Estimated by a model fitted to DFT

Crystal & Functional & Remark & Work of separation [J m-2] \\
\hline
Fm-3m Cu(111) on a P63/mmc SrCuAs(0001) substrate & ML-estimated r2SCAN+rVV10 & this method failed a lab check: work of separation & 1.15 \\
I41/amd YSi2(001) on a P63/mmc Nb2GaC(0001) substrate & ML-estimated r2SCAN+rVV10 & - & 4.3 \\
P6/mmm LaCu2(10-11) on a Fm-3m NaBr(100) substrate & ML-estimated r2SCAN+rVV10 & this method failed a lab check: work of separation & 0.46 \\
Pnnm NiSb2(101) on a P6/mmm FeSn(0001) substrate & ML-estimated r2SCAN+rVV10 & - & 1.99 \\
Fm-3m YH2(111) on a P21/c PrCuS2(001) substrate & ML-estimated r2SCAN+rVV10 & this method failed a lab check: work of separation & 1.11 \\
Fd-3m YRh2(111) on a P63/mmc Lu(0001) substrate & ML-estimated r2SCAN+rVV10 & - & 3.41 \\
P6/mmm LaZn5(0001) on Pnnm FeP2(001) & ML-estimated r2SCAN+rVV10 & this method failed a lab check: work of separation & 3.02 \\
YTaO4(−111) (M′-fergusonite type) covered by Cu(111) & ML-estimated r2SCAN+rVV10 & this method failed a lab check: a work of adhesion's change between two substrates & 0.74 \\
Pm-3m MgPd(111) on an I4/mcm CuAl2(101) substrate & ML-estimated r2SCAN+rVV10 & - & 3.03 \\
Cmmm Nb5B6(010) on a P-4m2 InGaP2(112) [zincblende (110)] substrate & ML-estimated r2SCAN+rVV10 & this method failed a lab check: work of separation & 3.05 \\
P6/mmm ThNi2(10-11) on a Pmc21 AlGaN2(110) [wurtzite (10-10)] substrate & ML-estimated r2SCAN+rVV10 & this method failed a lab check: work of separation & 2.89 \\
Sr-terminated SrSnO3(010) (orthorhombic perovskite type) covered by Os(0001) & ML-estimated r2SCAN+rVV10 & this method failed a lab check: a work of adhesion's change between two substrates & 0.89 \\
LaScO3(010) (orthorhombic perovskite type) covered by Ce(111) & ML-estimated r2SCAN+rVV10 & this method failed a lab check: a work of adhesion's change between two substrates & 2 \\
P21/c HfO2(10-1) on P-3m1 HfSe2(0001) & ML-estimated r2SCAN+rVV10 & - & 0.37 \\
P42/mnm RuO2(101) on a P-3m1 CaCd2P2(0001) substrate & ML-estimated r2SCAN+rVV10 & this method failed a lab check: work of separation & 0.78 \\
Pa-3 PdAs2(110) on an I4/mcm Ta2B(001) substrate & ML-estimated r2SCAN+rVV10 & - & 3.43 \\
I4/mcm Zr2Ni(110) on a P63/mmc Dy(0001) substrate & ML-estimated r2SCAN+rVV10 & - & 2.92 \\
Cmcm TaB(010) on a Pnma Co2Si(001) substrate & ML-estimated r2SCAN+rVV10 & - & 5.13 \\
Fdd2 Au2O3(110) on a P21/c ZnAs2(100) substrate & ML-estimated r2SCAN+rVV10 & - & 2.68 \\
P213 PtAl(111) on P3221 CaIr2P2(0001) & ML-estimated r2SCAN+rVV10 & this method failed a lab check: work of separation & 2.89 \\
P-6m2 WC(10-11) on a Pmmn Cu3Al(021) substrate & ML-estimated r2SCAN+rVV10 & - & 3.75 \\
P63/mmc Ti2GaN(0001) on a P42/mmc PtS(101) substrate & ML-estimated r2SCAN+rVV10 & this method failed a lab check: work of separation & 4 \\
Cmcm YGe3(010) on an Im-3m Nb(111) substrate & ML-estimated r2SCAN+rVV10 & - & 4.13 \\
Fm-3m TaN(100) on a R-3m RbLaS2(0001) substrate & ML-estimated r2SCAN+rVV10 & this method failed a lab check: work of separation & 0.25 \\